However they are worded, all statements below give machine-learned estimates of the named method's results, not calculations or measurements. Some random noise has been added.

The table lists the estimated DFT-HSE06 pair binding energy for neutral pair from neutral constituents (positive means attraction) for In on Si's site next to interstitial Zr in beta-Si3N4 (P63/m) as about 5.4 eV.
The estimated r2SCAN+rVV10 data give the film-substrate work of separation (including relaxation, with the impurity remaining on the surface where it is more stable) for In(101) on WSi₂(001) with S at 0.44 monolayer coverage trapped beneath the film (remark: this method has passed no lab check, and failed one on pairs that react) as 1.3 J/m^2.
Estimated segregation energy per dopant atom for O at an interstitial site at the interface of NbH₂ (relaxed from COD 9009022) on Si(110) (remark: an idealized interface) (estimated DFT-r2SCAN): 0.0 eV.
Within estimated DFT-HSE06, the binding energy (positive if bound) for neutral pair from neutral constituents for the Li_Ge–Sb_Ge pair in diamond-cubic Ge (Fd-3m) comes to 2.0 eV.
The relaxed work of separation obtained with estimated DFT-r2SCAN for MoB₂(101̄4) covered first with Al at a dose of 9.6e14 cm^-2 and then with RuAl(110) (remark: not checked against measurements) is about 2.4 J/m^2.
For the interface segregation energy (referenced to the dopant inside the semiconductor, negative if the best interface site attracts it) of interstitial Cu sitting between the Er₅Si₃ film and the Si(111) surface (remark: an idealized interface), estimated DFT-r2SCAN yields -2.6 eV.
For a single Pt interstitial at the junction of Re and Si(001) (remark: an idealized interface), we find the estimated DFT-r2SCAN solute segregation energy (energy with the dopant at its preferred interface site less that with it in the semiconductor) to be -3.1 eV.
If estimated r2SCAN+rVV10 is used for Ca(001) on ReB₂(112̄0) with F at 0.38 monolayer coverage trapped beneath the film (remark: this method has passed no lab check, and failed one on pairs that react), the resulting relaxed separation work (lower of the values for leaving the impurity on the film or on the substrate) is 2.73 J/m^2.
Result for the Rh(111)/IrO₂(101) stack with 6.1 atoms of O per square nanometre between the layers (remark: not checked against measurements), estimated DFT-r2SCAN level, impurity-modified work of separation: 1.5 J/m^2.
The predicted interfacial work of separation for the Ag(111)/PdCoO₂(011̄2) boundary decorated with Cl at an areal density of 2.3 nm^-2 (remark: this method has passed no lab check, and failed one on pairs that react), using estimated r2SCAN+rVV10, is 1.10 J/m^2.
For reference, the estimated DFT-r2SCAN interfacial dopant segregation energy for an interface between GdSi (FeB type) and SiGe(001) containing N on the Si sublattice (remark: an idealized interface) is about -6.05 eV.
Entry for the RuAl(110)/TaB(111) boundary decorated with S at 2.9 atoms per nm² (remark: not checked against measurements): estimated DFT-r2SCAN film-substrate work of separation (including relaxation, with the impurity remaining on the surface where it is more stable) = about 2.2 J/m^2.
The entry for Ca on Ga's site next to interstitial Cr in wurtzite GaN (P63mc) records the estimated DFT-HSE06 Eb (isolated defects minus complex) for neutral pair from neutral constituents as about 3.4 eV.
[estimated DFT-HSE06] The complex binding energy (energy released on pairing) for neutral pair from neutral constituents for an Al–Ta defect pair (Al_i–Ta_B) in BN (F-43m) is -0.3 eV.
The estimated r2SCAN+rVV10 number for the relaxed work of adhesion of Nb(110)/HfN(110) with Cl at a coverage of 0.18 ML between film and substrate (remark: this method has passed no lab check, and failed one on pairs that react) is 2.05 J/m^2.
The table lists the estimated DFT-r2SCAN interfacial work of separation (both surfaces relaxed, impurity retained by the one that binds it more strongly) for an interface holding F impurities at 8.6e14 cm⁻² between Ca(001) and Hf-terminated HfB₂(0001) (remark: not checked against measurements) as about 1.4 J/m^2.
What does estimated DFT-r2SCAN give for the relaxed separation energy per unit area of an interface holding 4.9e14 atoms/cm² of Cr between CuZn(110) and WSi₂(001) (remark: not checked against measurements)? about 2.0 J/m^2.
The table lists the estimated DFT-HSE06 trapping energy (energy released when the neutral cluster binds one more neutral interstitial) for a single vanadium interstitial attached to a vacancy whose nearest neighbours include two Se in diamond-cubic Ge (Fd-3m) as about 2.2 eV.
